Neural-network predictions for possibly hypothetical materials (not calculations)

Compound, Space group, Functional, Refractive index at 589 nm (along c)
NaGeSiN3, Cc, ML-r2SCAN shifted to the HSE06 gap, 2.02
RbAgThS3, Cmcm, ML-r2SCAN+rVV10 shifted to the HSE06 gap, 2.48
K2LiInF6, R3m, ML-r2SCAN+rVV10 shifted to the HSE06 gap, 1.44
Ra12Sn2Sb6S3O3, Cm, ML-r2SCAN+rVV10 shifted to the HSE06 gap, 3.25
SrTi2O5, Cmcm, ML-r2SCAN shifted to the HSE06 gap, 2.20
Na2CoBr4, Pnma, ML-r2SCAN+U shifted to the HSE06 gap, 1.74
Ca2Tl9S2Br17, I4/mcm, ML-r2SCAN shifted to the HSE06 gap + SOC, 2.43
Mg2ScPN4, P21/c, ML-r2SCAN shifted to the HSE06 gap, 2.20
Rb4MnBr6, R-3c, ML-r2SCAN+U+rVV10 shifted to the HSE06 gap, 1.74
Hf6TlIn3Cu2O20, P-1, ML-r2SCAN shifted to the HSE06 gap, 2.08
Ag12GaIr11S24, P-3m1, ML-r2SCAN+rVV10 shifted to the HSE06 gap, 3.73
CsH2, C2/m, ML-r2SCAN shifted to the HSE06 gap, 1.68
FeAsSe4, Pmn21, ML-r2SCAN+U shifted to the HSE06 gap, 3.63
Na3GeTe3, P21/c, ML-r2SCAN+rVV10 shifted to the HSE06 gap, 2.97
Cs3LiSe2, R-3c, ML-r2SCAN+rVV10 shifted to the HSE06 gap, 2.03
Na2CaHfSb2O7, P-1, ML-r2SCAN shifted to the HSE06 gap, 2.01
AgMg2ScS4, I4/mmm, ML-r2SCAN+rVV10 shifted to the HSE06 gap, 2.86
MgTi5O11, Pmm2, ML-r2SCAN shifted to the HSE06 gap, 2.22
Ni3NbO6, P-1, ML-r2SCAN+U shifted to the HSE06 gap, 2.81
La3AlTe6, Cmc21, ML-r2SCAN shifted to the HSE06 gap, 3.34
Cs2PoCl6, I4/m, ML-r2SCAN shifted to the HSE06 gap + SOC, 2.10
barium tetrafluoroborate, R-3m, ML-r2SCAN shifted to the HSE06 gap, 1.40
iron(III) antimonate, Pnna, ML-r2SCAN shifted to the HSE06 gap, 2.16
NaLaSe2, R-3m, ML-r2SCAN+rVV10 shifted to the HSE06 gap, 2.42
Na2PbI4, I-42d, ML-r2SCAN shifted to the HSE06 gap + SOC, 2.41
beryllium sulphide, P42/mnm, ML-r2SCAN+rVV10 shifted to the HSE06 gap, 2.26
CH8AlN, Pnma, ML-r2SCAN+rVV10 shifted to the HSE06 gap, 1.62
SrHgSiO4, Ama2, ML-r2SCAN+rVV10 shifted to the HSE06 gap, 1.94
WTe2, R3m, ML-r2SCAN+rVV10 shifted to the HSE06 gap, 3.89
H2BaCoAs2O8, P-3, ML-r2SCAN+U shifted to the HSE06 gap, 1.77
KAcBe2H8, R-3m, ML-r2SCAN shifted to the HSE06 gap, 1.91
NH6O2, C2/m, ML-r2SCAN+rVV10 shifted to the HSE06 gap, 1.52